Predictions of a model fitted to DFT for materials that may not exist (not first-principles results):

Q: What does ML-r2SCAN+rVV10 give for Pm-3m Ni3Si(100) on Pnma NdScO3(001) (remark: this method failed a lab check)?
A: The work of separation is 2.12 J m-2.